Estimated by a model fitted to DFT

| Formula | Space group | Case | Method | Remark | Result |
|---|---|---|---|---|---|
| wurtzite GaN | P63mc | Li on Ga's site next to interstitial vanadium (V, which isn't a vacancy) | ML-predicted HSE06 hybrid DFT | shallow levels aren't counted | (0/-) level relative to the valence band maximum 3.07 eV |
| h-BN | - | one Co atom in an interstitial position and Li substituting for B on neighbouring sites | ML-HSE06 | shallow levels aren't counted | transition level above valence band (+1/0) 2.02 eV |
| beta-Ga2O3 | - | vacant Ga site beside the Ga vacancy | ML-HSE06 | shallow levels aren't counted | ε(-3/-4) referenced to the valence band edge 2.5 eV |
| wurtzite ZnO | - | Sr substituting for Zn paired with an extra Cu atom between lattice sites at nearest-neighbour distance | surrogate HSE06 | shallow levels aren't counted | ε(+2/+1) referenced to the valence band edge 0.88 eV |
| monoclinic ZrO2 | - | La on Zr's site next to interstitial O | ML-estimated HSE06 | shallow levels aren't counted | ε(+1/-1) above the valence band maximum 1.29 eV |
| monoclinic HfO2 | - | Lu at a Hf site beside Fe at a Hf site | ML-estimated HSE06 | shallow levels aren't counted | transition level above valence band (0/-1) 0.97 eV |
| alpha-Al2O3 | - | substitutional I on the O sublattice next to an Y_Al substitution | surrogate HSE06 | shallow levels aren't counted | +2/+1 charge-state transition energy above the VBM 0.91 eV |
| α-quartz SiO2 | P3221 | substitutional Ba on the Si site and the C interstitial side by side | ML-HSE06 | shallow levels aren't counted | thermodynamic +1/0 level above the valence band 2.74 eV |
| rutile GeO2 | - | nearest-neighbour pair of the O monovacancy and Mn at an interstitial site | estimated HSE06 | shallow levels aren't counted | thermodynamic charge transition level (+3/+2) from the valence band 1.65 eV |
| Hf0.5Zr0.5O2 in hafnia's polar orthorhombic form, with Hf and Zr in alternate (001) planes | - | Lu_Hf-Lu_Hf pair | estimated HSE06 | shallow levels aren't counted | ε(0/-2) − E_V 1.08 eV |
| bixbyite In2O3 | - | N on O's site next to Ti on In's site | ML-HSE06 | shallow levels aren't counted | position of the +5/+4 level above the VBM 0.61 eV |
| Cu2O | Pn-3m | 1NN complex of the H_i defect with S on the O sublattice | ML-estimated HSE06 | shallow levels aren't counted | +1/0 charge-state transition energy above the VBM 0.92 eV |
| sinoite (Si2N2O) | - | Se substituting for N with the Co interstitial as its nearest neighbour | ML-HSE06 | shallow levels aren't counted | location of ε(0/-2) above the valence band edge 5.82 eV |
| InGaZnO4 | P2/m | Be on the In site next to W replacing an In atom, an ordered alloy | ML-predicted HSE06 | shallow levels aren't counted | +2/+1 thermodynamic level (from VBM) 2.45 eV |
| diamond | - | extra, interstitial fluorine atom beside a carbon interstitial | estimated HSE06 | shallow levels aren't counted | 0/-1 level, VBM-referenced 2.34 eV |
| 4H-SiC | - | S_C substitution beside substitutional Cl on the C sublattice | estimated HSE06 | shallow levels aren't counted | +3/+1 level relative to the VBM 1.87 eV |
| zinc-blende GaP | - | substitutional C on the P site as a nearest neighbour of a single I atom replacing P | ML-estimated HSE06 | shallow levels aren't counted | thermodynamic charge transition level (+1/-1) from the valence band 2.12 eV |
| anatase (TiO2) | - | V_Ti vacancy beside Ge on the Ti site | ML-predicted HSE06 | shallow levels aren't counted | +1/0 level, VBM-referenced 0.82 eV |
| 2H-MoS2 | - | substitutional Ti on the Mo site adjacent to one K atom in an interstitial position | surrogate HSE06 | shallow levels aren't counted | 0/-1 thermodynamic level (from VBM) 0.25 eV |
| cassiterite (SnO2) | - | single Cu atom replacing Sn adjacent to the F_O substitutional defect | ML-estimated HSE06 | shallow levels aren't counted | transition level above valence band (0/-1) 1.12 eV |
| silicon | - | Mn interstitial directly beside C substituting for Si | ML-estimated HSE06 | shallow levels aren't counted | E(+1/0) − E_VBM 0.84 eV |
| tetragonal SrTiO3 | I4/mcm | Al_Ti-P_Ti complex | ML-predicted HSE06 | shallow levels aren't counted | ε(+2/0) referenced to the valence band edge 0.41 eV |
| wurtzite AlN | - | Sn on Al's site next to interstitial Fe | ML-estimated HSE06 | shallow levels aren't counted | transition level above valence band (0/-1) 4.3 eV |
| bixbyite Y2O3 | - | complex of Si occupying one Y site and a single Cl atom replacing O at nearest-neighbour separation | ML-HSE06 | shallow levels aren't counted | -1/-2 thermodynamic level (from VBM) 5.08 eV |
| SiGe, ordered as zinc blende (the real alloy is random) | - | interstitial O next to interstitial Si | ML-estimated HSE06 | shallow levels aren't counted | energy of the +2/0 transition above the valence band top 0.54 eV |
| β-Si3N4 | - | nearest-neighbor pair of oxygen replacing a nitrogen atom and a nitrogen atom occupying a silicon site | ML-HSE06 | shallow levels aren't counted | transition level above valence band (-3/-4) 4.79 eV |